Estimates for ideal, clean interfaces

Calculations on tetragonal TiGa3(001)/orthorhombic Sr3P4(110) with ML-predicted r2SCAN+rVV10 (remark: this method failed a lab check: work of separation) yield an interface separation energy of 1.4 J/m².

With ML-predicted r2SCAN+rVV10, we obtain for CaFe2O4-type SrY2O4(001)/orthorhombic MgGeN2(100) an interface separation energy of 1.8 J/m².

With ML-predicted r2SCAN+rVV10, we obtain for P-6m2 GaSe(0001) on F-43m BP(111)A an interface separation energy of 0.3 J/m².

With ML-predicted r2SCAN+rVV10, we obtain for orthorhombic FeAl3Si2(100)/bcc Mo(110) an interface separation energy of 3.8 J/m².

With ML-predicted r2SCAN+rVV10, we obtain for trigonal MgBr2(0001)/SiO2(101) [P41212] an interface separation energy of 0.7 J/m².

With ML-predicted r2SCAN+rVV10, we obtain for hexagonal ScB2(10-11)/hexagonal CrSb(10-10) an interface separation energy of 1.9 J/m².

With ML-predicted r2SCAN+rVV10, we obtain for Pnma PdGe(011) on Pnma Nb2C(011) an interface separation energy of 2.7 J/m².

Calculations on Fm-3m Co2FeAl(110) on Pm-3m ZrRu(110) with ML-predicted r2SCAN+rVV10 yield an interface separation energy of 4.3 J/m².